Take the ML-estimated atomic volume of AgLi2SbS4 to be 22.6 Å³/atom.
In TmH2BrO2 the ML-estimated total thermal conductivity is 0.032 W/(cm K) at room temperature.
Correction: the ML-estimated band gap of SrHg0.8Zn0.2SnS4 is 2.69 electron-volts.
In Bi₃VO₇, ML-estimated band gap is 2.59 eV.